{"formula": "cubic Cu₃Au(111)/hexagonal Hf(0001) junction", "xc": "ML-r2SCAN+rVV10", "interfacial contact potential [eV]": 0.4}
{"formula": "Cmcm ZrSi2(021) on R-3 Mo3Te4(10-11)", "xc": "ML-r2SCAN+rVV10", "interfacial contact potential [eV]": -0.1}
{"formula": "body-centered cubic Li(100)/pyrochlore Bi₂Ir₂O₇(100) junction, fit 4", "xc": "ML-r2SCAN+rVV10", "interfacial contact potential [eV]": -1.8}
{"formula": "cubic ScPd₃(100)/cubic YPo(100) junction", "xc": "ML-r2SCAN+rVV10", "interfacial contact potential [eV]": 1.4}
{"formula": "CuAu-type NbIr(101)/α-W(110) junction, fit 3", "xc": "ML-r2SCAN+rVV10", "interfacial contact potential [eV]": -0.5}
{"formula": "cubic CoSi₂(111)/hexagonal Re(0001) junction, fit 3", "xc": "ML-r2SCAN+rVV10", "interfacial contact potential [eV]": 0.2}
{"formula": "Fm-3m TaC(100) on Fm-3m CoSi2(110)", "xc": "ML-r2SCAN+rVV10", "interfacial contact potential [eV]": -1.4}
{"formula": "hexagonal Nb₃Te₄(10-10)/L12 Ni₃Si(111) junction", "xc": "ML-r2SCAN+rVV10", "interfacial contact potential [eV]": -1.5}